Machine-learned estimates follow: all values approximate what the named method would give, and none is a calculation or measurement. Some random noise has been added.

The entry for substitutional Zr on the Ge site as a nearest neighbour of the Se-on-Ge substitution in SiGe, ordered as zinc blende (the real alloy is random) records the ML-predicted HSE06 binding energy (cost of moving the two defects far apart, all species neutral) as 1.0 eV.
Question: For an interstitial Mn atom attached to a monovacancy with three Mg substituted in its first shell in silicon, what is the interstitial trapping energy (energy before capture minus energy after, neutral charge states throughout) in ML-predicted HSE06? Answer: 2.66 eV.
For the binding energy (separated minus paired, all defects neutral) for SiGe, ordered as zinc blende (the real alloy is random) containing interstitial Cr and substitutional W on the Si site as nearest neighbours, the ML-predicted HSE06 value is about 1.9 eV.
The ML-predicted HSE06 complex binding energy (sum of the two neutral formation energies minus that of the neutral pair) for N on a host lattice site next to a single H interstitial in germanium is 2.09 eV.
Within ML-predicted HSE06, the pair binding energy (energy of the isolated neutral defects minus that of the neutral pair) for In substituting for Ge with an extra Zr atom between lattice sites as its nearest neighbour in SiGe, ordered as zinc blende (the real alloy is random) comes to 1.7 eV.
For the complex formed when one Al atom in an interstitial position joins a vacancy whose nearest neighbours include two Sn in silicon (remark: all defects neutral), we find the ML-predicted HSE06 interstitial trapping energy to be 3.8 eV.
The short answer is that the ML-predicted HSE06 defect-pair binding energy for SiGe, ordered as zinc blende (the real alloy is random) with one Na atom in an interstitial position sitting right next to the P-on-Si substitution (remark: all defects neutral) is 0.85 eV.
At the ML-predicted HSE06 level, the interstitial trapping energy for the Nb_i defect held at a cluster of four N substituted next to a vacancy in germanium (remark: all defects neutral) is 3.10 eV.
The entry for the defect in Ge made by adding an extra Cu atom between lattice sites to a vacancy decorated with one S on adjacent substitutional sites records the ML-predicted HSE06 interstitial trapping energy (energy before capture minus energy after, neutral charge states throughout) as 3.2 eV.
Q: What is the ML-predicted HSE06 binding energy (drop in energy from two distant neutral defects to one neutral pair) for the 1NN complex of a single H interstitial with interstitial Cl in Si? A: 1.10 eV.
Result for the defect in silicon made by adding an interstitial Ni atom to a vacancy whose nearest neighbours include one Ga, ML-predicted HSE06 level, trap binding energy (last interstitial only, all species neutral, positive if trapped): 3.1 eV.
